Machine-learning estimates, not calculations

compound & functional & remark & work of separation [J/m²] \\
\hline
TiTc (100) grown on MgSe$_2$ (100) & estimated r2SCAN+rVV10 & this method failed a lab check: work of separation & 2.9 \\
copper (001) coating on Si-terminated ruthenium monosilicide (111) & estimated r2SCAN+rVV10 & this method has passed no lab check, and failed one on pairs that react & 3.3 \\
P213 PdGa(100) on Fm-3m SrO(100) & estimated r2SCAN+rVV10 & this method failed a lab check: work of separation & 0.9 \\
Pm-3n W(110) on I4/mcm Zr2Ni(101) & estimated r2SCAN+rVV10 & - & 4.3 \\
aluminum fluoride (01$\bar{1}$2) grown on BiGaO$_3$ (100) & estimated r2SCAN+rVV10 & - & 1.2 \\
I41/amd MoB(001) on Pnma TiSi(210) & estimated r2SCAN+rVV10 & - & 3.6 \\
ruthenium (0001) coating on calcium oxide (001) & estimated r2SCAN+rVV10 & this method failed a lab check: a work of adhesion's change between two substrates & 1 \\
Pm-3m NdHg(111) on P63mc AlN(0001)A & estimated r2SCAN+rVV10 & this method failed a lab check: work of separation & 2.9 \\
Pm-3m YPt3(110) on P63mc PbI2(0001) [4H polytype] & estimated r2SCAN+rVV10 & this method failed a lab check: work of separation & 1.1 \\
molybdenum monocarbide (10$\bar{1}$0) grown on Mn$_2$Au (001) & estimated r2SCAN+rVV10 & - & 4 \\
TiAlN$_2$ (110) [rock salt (100)] grown on indium (110) & estimated r2SCAN+rVV10 & - & 0.8 \\
I4/mcm TiSb2(112) on P4/mmm MnPt(101) & estimated r2SCAN+rVV10 & - & 2.4 \\
copper dialuminide (110) grown on hexagonal cobalt (10$\bar{1}$0) & estimated r2SCAN+rVV10 & - & 4 \\
I41md TaAs(101) on F-43m CdS(100) & estimated r2SCAN+rVV10 & this method failed a lab check: work of separation & 2.4 \\
Fm-3m Cu(111) on P21/m In6S7(001) & estimated r2SCAN+rVV10 & this method failed a lab check: work of separation & 1.4 \\
HoMg (100) grown on Mo$_5$Ge$_3$ (110) & estimated r2SCAN+rVV10 & - & 3.2 \\